Estimates from a network trained on simulations (not calculations)

ML-DFT (r2SCAN) gives amorphous Al60La31Sr9 oxide (remark: a learned potential made the glass) a dielectric constant κ (static) of 13.9.
ML-DFT (r2SCAN) predicts that amorphous Si59Al41 oxynitride with 43% N (remark: a learned potential made the glass) has a dielectric constant κ (static) of 7.7.
ML-DFT (r2SCAN) gives amorphous In67Co33 at 2.577 g/cm³ (remark: a learned potential made the glass) a dielectric constant κ (static) of 20.3.
ML-DFT (r2SCAN) predicts that amorphous Si<sub>23</sub>B<sub>8.7</sub>Ti<sub>3.1</sub>O<sub>65.2</sub> (remark: a learned potential made the glass) has a dielectric constant κ (static) of 4.11.
ML-DFT (r2SCAN) predicts that amorphous magnesium-nitrogen-hydrogen (52 at.% Mg, 9 at.% N and 39 at.% H, ρ = 2.044 g/cm³) (remark: a learned potential made the glass) has a dielectric constant κ (static) of 10.8.
ML-DFT (r2SCAN) predicts that amorphous Si<sub>30.1</sub>B<sub>12.3</sub>O<sub>15.6</sub>N<sub>42.1</sub> (remark: a learned potential made the glass) has a dielectric constant κ (static) of 6.69.
ML-DFT (r2SCAN) predicts that a-Zr$_{0.5}$Hf$_{0.19}$Ti$_{0.19}$Y$_{0.12}$O$_{1.94}$ (remark: a learned potential made the glass) has a dielectric constant κ (static) of 23.0.
ML-DFT (r2SCAN) gives amorphous Zr40Si35Ti25 oxide (remark: a learned potential made the glass) a dielectric constant κ (static) of 14.1.
ML-DFT (r2SCAN) predicts that amorphous Ta85La12Mo3 oxynitride with 32% N (remark: a learned potential made the glass) has a dielectric constant κ (static) of 24.0.
ML-DFT (r2SCAN) gives amorphous Bi77Nb23 oxide (remark: a learned potential made the glass) a dielectric constant κ (static) of 29.1.
ML-DFT (r2SCAN) predicts that amorphous Al65Ti29Cu6 oxide (remark: a learned potential made the glass) has a dielectric constant κ (static) of 13.5.
ML-DFT (r2SCAN) gives amorphous Si91Ba9 oxynitride with 48% N (remark: a learned potential made the glass) a dielectric constant κ (static) of 7.28.